Properties predicted by machine learning for real and hypothetical materials

ML-HSE06 run on AlTlMoO6 (C2/c) finished: estimated VBM–CBM gap = 2.6 eV
ML-r2SCAN+U run on SrMnFeF7(10-2) surface (P21/c), from the bulk band edges finished: ionisation energy = 6.6 eV
ML-r2SCAN run on ZnHfTa2O8 (C2/c), neutral vacant oxygen site (Va_O), O-rich limit finished: defect formation enthalpy ΔHf = 5.8 eV
ML-r2SCAN+rVV10 run on As (R-3m), single rhodium impurity atom finished: solution energy relative to the elemental solute = 0.0 eV
ML-r2SCAN+rVV10 with HSE06 band edges run on Pt(001) on KBr(001) finished: electron injection barrier = 2.7 eV
ML-r2SCAN run on I in Mo at 600 K finished: grain boundary segregation free energy = -1.7 eV
ML-HSE06 + SOC run on CdSe/CdMgSe (Cd fraction 0.0625) heterojunction (substrate: GaAs0.1875Sb0.8125(001)) (remark: this method failed a lab check) finished: CBM of Cd0.0625Mg0.9375Se relative to CdSe = 1.2 eV
ML-r2SCAN run on Be3Re on amorphous HfO2 with 2 O/nm² between them (remark: a learned potential made the glass) finished: unrelaxed work of separation = 3.8 J m⁻²
ML-HSE06 + SOC run on Al0.75Ga0.25N/Mg0.375Cd0.25Zn0.375O on GaN(0001) (remark: this method failed a lab check) finished: VBM of Al0.75Ga0.25N relative to Mg0.375Cd0.25Zn0.375O = -0.2 eV
ML-r2SCAN+rVV10 run on Co(0001) on CaF2(111) (remark: this method failed a lab check) finished: interface separation energy = 0.5 J m⁻²
ML-r2SCAN run on Sr2Nb5Al (I4mm) finished: plasma frequency ωp = 3.0 eV
ML-r2SCAN run on Ga2Mn2O7 (Fd-3m) finished: estimated VBM–CBM gap = 1.8 eV
ML-r2SCAN+rVV10 run on bilayer FeCl2 (remark: this method failed a lab check) finished: separation energy per unit area = 0.21 J m⁻²
ML-DD-RSH-CAM run on ordered inverse spinel Zn2TiO4, copper in an interstitial position (Cu_i) (remark: further charges may be stable) finished: donor level (0/+) above Ev = 4.7 eV
ML-HSE06 run on CdGa2I2Cl2 (C2/m) finished: estimated VBM–CBM gap = 3.0 eV
ML-r2SCAN+rVV10 run on bilayer CrPSe3 (remark: this method failed a lab check) finished: separation energy per unit area = 0.29 J m⁻²
ML-r2SCAN+U+rVV10 run on CuNiMnO4 (P4322) finished: shear modulus G = 69 GPa
ML-r2SCAN run on LaTi2Al20 (Fd-3m) finished: bulk modulus = 95 GPa
ML-r2SCAN+rVV10 run on SnSi3C4(100) surface (I-42m) finished: ionisation energy = 5.4 eV
ML-HSE06 run on Y12Bi8Sb5As3 (Cmm2) finished: estimated VBM–CBM gap = 0.0 eV
ML-r2SCAN+rVV10 with HSE06 band edges run on Fm-3m YSb(100) on I-4 ZnIn2Te4(100) (remark: this method failed a lab check) finished: electron injection barrier = 0.5 eV
ML-r2SCAN+rVV10 with HSE06 band edges run on Mo(110) on WO3(001) finished: electron injection barrier = 0.1 eV
ML-r2SCAN run on AcLaGa2Pb2O8 (Pnma) finished: hole effective mass mp* = 1.9 m_e
ML-r2SCAN+rVV10 with HSE06 band edges run on Nb(110)/PtTe2 monolayer contact (remark: this method failed a lab check) finished: electron injection barrier = 1.0 eV